Estimates, from a fitted model

For each compound: ML-estimated formation enthalpy [eV/atom]; ML-estimated thermal conductivity [W m⁻¹ K⁻¹]; ML-estimated highest zone-center phonon frequency [cm-1]; ML-estimated Debye temperature [kelvins]; ML-estimated volume per atom [Å³ per atom]
Lu3Zn22 | -0.27 35.1 252 350 16.07
BiFe5 | 0.12 13.2 283 280 14.17
Rb2NiI4 (rubidium nickel iodide) | -1.05 0.62 214 100 42.5
Mn4Nb2S9 (manganese niobium sulfide) | -1.07 1.98 398 310 19.04
KTcS4 (potassium technetium sulfide) | -0.72 1.96 491 190 25.3
BiSb (bismuth antimonide) | -0.03 10.5 117 150 33.1
Ga7Sr3 | -0.44 16.2 223 290 25.3
ordered Rb0.5Na3.5GeO4 | -1.99 1.80 779 390 14.53
LiAl9O14 (lithium aluminum oxide) | -3.40 7.4 922 790 10.09
Fe2(TeS4)3(H2S)9 | -0.23 1.22 1924 230 17.16
Bi2Pd2O7 | -0.86 3.80 652 360 12.56
La3Zn3P5 | -1.10 2.13 322 330 22.0
Na5Co3Cl14 (sodium cobalt chloride) | -1.48 1.15 324 200 23.5
Cd2F5 (cadmium fluoride) | -2.20 2.31 390 290 13.15
Li9TbTl2Te7 (lithium terbium thallium telluride) | -1.02 0.81 318 190 25.5
Ce(TiB3)2 | -0.94 44.4 889 850 10.07